Estimated by a model fitted to DFT

{"formula": "orthorhombic dicobalt silicide (001) covered by rhombohedral PdCoO2(0001)", "xc": "surrogate r2SCAN+rVV10", "work of separation W_sep [J m-2]": 4.9}
{"formula": "tetragonal lead fluorobromide (001) covered by cubic PtAl(110)", "xc": "surrogate r2SCAN+rVV10", "remark": "this method failed a lab check: work of separation", "work of separation W_sep [J m-2]": 0.6}
{"formula": "hexagonal nickel antimonide (10-10) covered by tetragonal tungsten disilicide (001)", "xc": "surrogate r2SCAN+rVV10", "work of separation W_sep [J m-2]": 1.6}
{"formula": "Pmmn Cu3Al(001) on Cmc21 Bi2SiO5(110)", "xc": "surrogate r2SCAN+rVV10", "remark": "this method failed a lab check: work of separation", "work of separation W_sep [J m-2]": 2}
{"formula": "tetragonal Ba2ZnN2(110) covered by orthorhombic Cu2SnTe3(010)", "xc": "surrogate r2SCAN+rVV10", "remark": "this method failed a lab check: work of separation", "work of separation W_sep [J m-2]": 0.9}
{"formula": "Pm-3m HfRu(111) on I4/mcm TlSe(100)", "xc": "surrogate r2SCAN+rVV10", "remark": "this method failed a lab check: work of separation", "work of separation W_sep [J m-2]": 2.6}
{"formula": "tetragonal InGaP2(112) [zincblende (110)] covered by cubic NdPt2(110)", "xc": "surrogate r2SCAN+rVV10", "remark": "this method failed a lab check: work of separation", "work of separation W_sep [J m-2]": 2.2}
{"formula": "cubic iron(II,III) oxide (100) covered by cubic Cu3Au(100)", "xc": "surrogate r2SCAN+rVV10", "work of separation W_sep [J m-2]": 1.7}
{"formula": "cubic YbIn(111) covered by cubic iridium(100)", "xc": "surrogate r2SCAN+rVV10", "work of separation W_sep [J m-2]": 3.8}
{"formula": "monoclinic gallium(III) sulfide (010) covered by orthorhombic copper germanium telluride (101)", "xc": "surrogate r2SCAN+rVV10", "remark": "this method failed a lab check: work of separation", "work of separation W_sep [J m-2]": 0.5}
{"formula": "cubic zinc sulfide (100) covered by cubic PrCd(100)", "xc": "surrogate r2SCAN+rVV10", "remark": "this method failed a lab check: work of separation", "work of separation W_sep [J m-2]": 2.7}
{"formula": "P-6m2 WN(0001) on Pnma IrSi(101)", "xc": "surrogate r2SCAN+rVV10", "work of separation W_sep [J m-2]": 5.1}
{"formula": "hexagonal Mn5Ge3(10-10) covered by orthorhombic ditungsten carbide (010)", "xc": "surrogate r2SCAN+rVV10", "work of separation W_sep [J m-2]": 3.7}
{"formula": "Pm-3m LuPd(110) on P63/mmc Ti2InN(0001)", "xc": "surrogate r2SCAN+rVV10", "work of separation W_sep [J m-2]": 3.3}
{"formula": "tungsten(100) (Im-3m) covered by cubic LuIr2(111)", "xc": "surrogate r2SCAN+rVV10", "work of separation W_sep [J m-2]": 5.5}
{"formula": "orthorhombic YGe3(001) covered by tungsten(110) (Im-3m)", "xc": "surrogate r2SCAN+rVV10", "work of separation W_sep [J m-2]": 3.5}
{"formula": "bismuth(0001) on top of titanium dioxide (001) (brookite structure)", "xc": "surrogate r2SCAN+rVV10", "remark": "this method failed a lab check: a work of adhesion's change between two substrates", "work of separation W_sep [J m-2]": 0.3}
{"formula": "monoclinic molybdenum dioxide (10-1) covered by rhombohedral diyttrium carbide (0001)", "xc": "surrogate r2SCAN+rVV10", "work of separation W_sep [J m-2]": 3.1}
{"formula": "tetragonal ditantalum boride (101) covered by tetragonal Y2BiO2(103)", "xc": "surrogate r2SCAN+rVV10", "work of separation W_sep [J m-2]": 2.4}
{"formula": "cubic hafnium dodecaboride (111) covered by orthorhombic ditungsten carbide (010)", "xc": "surrogate r2SCAN+rVV10", "work of separation W_sep [J m-2]": 5.5}
{"formula": "C2/m Nb2Se(100) on C2/c Nb2O5(001)", "xc": "surrogate r2SCAN+rVV10", "remark": "this method failed a lab check: work of separation", "work of separation W_sep [J m-2]": 1.3}
{"formula": "tetragonal Y2BiO2(101) covered by hexagonal carbon(0001)", "xc": "surrogate r2SCAN+rVV10", "work of separation W_sep [J m-2]": 0.5}
{"formula": "cubic calcium fluoride (111) covered by tetragonal Gd2BiO2(001)", "xc": "surrogate r2SCAN+rVV10", "remark": "this method failed a lab check: work of separation", "work of separation W_sep [J m-2]": 0.9}
{"formula": "P63/mmc NiAs(10-11) on P63/mmc Ti2AlN(0001)", "xc": "surrogate r2SCAN+rVV10", "work of separation W_sep [J m-2]": 4.5}